Properties predicted by machine learning for possibly hypothetical materials (not simulated directly):

formula	space group	system	theory	defect formation energy [eV]
La3ZnBi4Ru7	I-4	neutral La vacancy, La-rich	ML-r2SCAN meta-GGA	4.13
SrBAl₂	Pnma	neutral point defect V_Al, aluminum-rich environment	ML-r2SCAN meta-GGA	1.89